Compound  Symmetry  Case  Method  Remark  Result
CuK2O7P2  #62  at T = 300 K  ML-r²SCAN  -  isotopically pure lattice thermal conductivity 1.18 W/(m K)
melt-quenched amorphous ZrBOxNy (Zr:B = 55:45, O:N = 70:30)  -  -  ML-r2SCAN with HSE06's shift  a learned potential made the glass; this method failed a lab check  predicted Tauc gap 3.76 eV
simmonsite AlF6LiNa2  -  -  ML-r²SCAN  -  mean electron effective mass 0.60 electron masses
body-centered cubic Ta  -  dilute solid solution of gallium  ML-r²SCAN  -  heat of solution from its element -0.40 eV
Sc3GaO6  P1  Sc vacancy  ML-r2SCAN with HSE06 band edges  further charges may be stable  transition level above valence band (0/-1) 1.43 eV
ZrTiO4  I41/a  Zr and Ti on each other's sites, charge: 0  ML-r²SCAN  -  energy to exchange two nearby atoms 1.16 eV
N5P2Sb3Te5  #2  -  ML-r2SCAN+D4  -  bulk modulus 21.8 GPa
BiIO  #164  -  ML-r2SCAN+rVV10  -  formation energy -1.01 eV per atom
Hf  #194  dilute solid solution of cobalt  ML-r²SCAN  -  heat of solution from its element 1.07 eV
InPd(101) slab  #62  -  ML-r²SCAN  -  adsorption energy of H by r2SCAN -0.12 eV
amorphous Hf45P44Lu11 oxide  -  -  ML-r2SCAN with HSE06's shift  a learned potential made the glass; this method failed a lab check  predicted Tauc gap 6.19 eV
Li2O6SW  #14  -  ML-r²SCAN  -  mean electron effective mass 6.2 electron masses
LaY3Ru  P-1  -  ML-GGA-PBEsol  -  formation energy -0.17 eV per atom
Ag5As2Eu  #55  -  ML-r²SCAN  -  predicted band gap 0.00 eV
a-SiO1.22N0.52/single-layer MoTe2 stack  -  -  ML-r2SCAN with hybrid band edges  a learned potential made the glass; this method failed a lab check  electron barrier 2.07 eV
tetragonal IrO2(110) contact to hexagonal CuI(10-10)  -  -  ML-r2SCAN+rVV10 with HSE06 band edges  this method failed a lab check  electron barrier 1.96 eV
amorphous Sn52Si27W21 oxide  -  -  ML-r2SCAN+rVV10  a learned potential made the glass  Young's modulus 75 GPa
AsBa2InN4  #82  temperature: 300  ML-r2SCAN+rVV10  -  mean lattice thermal conductivity with one isotope of each element at 300 K by the Boltzmann equation in r2SCAN 2.47 W/(m K)
melt-quenched amorphous Hf0.77Ta0.23O2.115  -  -  ML-r2SCAN+rVV10  a learned potential made the glass  Young's modulus 139 GPa
Al7SiZn5  #44  -  ML-r2SCAN, from the Fermi surface  -  mean plasma frequency 7.06 eV
CaCsF6Sc  #74  -  ML-r2SCAN+U  -  predicted band gap 7.01 eV
amorphous Al78Si11Ca11 oxynitride with 50% N  -  -  ML-r²SCAN  a learned potential made the glass  static dielectric constant 9.9
BaCu5GaHf2P6  #25  -  ML-GGA-PBEsol  -  bulk modulus 104 GPa
Mo2N11Pd6V6Zn8  #1  -  ML-r²SCAN  -  predicted band gap 0.00 eV